CaBePF (P4/nmm) by ML-r2SCAN shifted to the HSE06 gap → Abbe number 12
MgScTlCl6 (P-31c) by ML-r2SCAN+rVV10 shifted to the HSE06 gap → Abbe number 27
SrPb2ZnF8 (Pmmm) by ML-r2SCAN shifted to the HSE06 gap → Abbe number 45
BaEuF5 (P4/mmm) by ML-r2SCAN shifted to the HSE06 gap → Abbe number 93
Rb2CuAuF8 (Immm) by ML-r2SCAN shifted to the HSE06 gap → Abbe number 24
In4SnS7 (Pc) by ML-r2SCAN shifted to the HSE06 gap → Abbe number 10
K2YNpCl8 (P2/m) by ML-r2SCAN+rVV10 shifted to the HSE06 gap → Abbe number 40
LuFe2PaO6 (R3m) by ML-r2SCAN+U shifted to the HSE06 gap → Abbe number 18
C5H11IN2OS (P-1) by ML-r2SCAN+rVV10 shifted to the HSE06 gap → Abbe number 27
K7CdY2B15O30 (R32) by ML-r2SCAN shifted to the HSE06 gap → Abbe number 69
K3AcF6 (P21/c) by ML-r2SCAN shifted to the HSE06 gap → Abbe number 95
Hg2Zn2SF6 (Fd-3m) by ML-r2SCAN+U shifted to the HSE06 gap → Abbe number 28
NaAcUO5 (C2/c) by ML-r2SCAN shifted to the HSE06 gap → Abbe number 30
N10H10O4Br2 (P-1) by ML-r2SCAN+rVV10 shifted to the HSE06 gap → Abbe number 21
Cs6CdCl8 (R-3) by ML-r2SCAN+rVV10 shifted to the HSE06 gap → Abbe number 45
BaInTaO5 (R32) by ML-r2SCAN shifted to the HSE06 gap → Abbe number 33